Machine-learning estimates, not calculations

rhombohedral BaSiF6(10-10)/cubic spinel ZnAl2S4(100) interface by surrogate r²SCAN+rVV10 -> work of separation 0.47 J/m^2
Fe(110)/PdCoO2(01−11) by surrogate r²SCAN+rVV10 (remark: this method has passed no lab check, and failed one on pairs that react) -> work of separation 3.17 J/m^2
hexagonal YSi2(11-20)/cubic K2O(111) interface by surrogate r²SCAN+rVV10 (remark: this method failed a lab check: work of separation) -> work of separation 0.37 J/m^2
Pm-3n Nb3Sn(110) on Cmc21 Bi2GeO5(100) by surrogate r²SCAN+rVV10 (remark: this method failed a lab check: work of separation) -> work of separation 3.66 J/m^2
TiO2(101) (P42/mnm)/orthorhombic YFeO3(110) interface by surrogate r²SCAN+rVV10 -> work of separation 2.17 J/m^2
P6/mmm ZrB2(0001) on I41/a CaZnF4(101) by surrogate r²SCAN+rVV10 (remark: this method failed a lab check: work of separation) -> work of separation 2.64 J/m^2
tetragonal MoO2(100)/tetragonal CuAl2(101) interface by surrogate r²SCAN+rVV10 -> work of separation 2 J/m^2
hexagonal YSi2(10-10)/cubic ScAs(100) interface by surrogate r²SCAN+rVV10 -> work of separation 1 J/m^2
tetragonal MgF2(100)/cubic AlAs(110) interface by surrogate r²SCAN+rVV10 -> work of separation 0.6 J/m^2
hexagonal PtSb(10-10)/cubic AlP(100) interface by surrogate r²SCAN+rVV10 (remark: this method failed a lab check: work of separation) -> work of separation 1.53 J/m^2
Tl(0001) on GeO2(101) (rutile structure) by surrogate r²SCAN+rVV10 (remark: this method failed a lab check: a work of adhesion's change between two substrates) -> work of separation 0.84 J/m^2
wurtzite-stannite Cu2CdSiS4(110)/4H SiC(10-10) interface by surrogate r²SCAN+rVV10 -> work of separation 1.91 J/m^2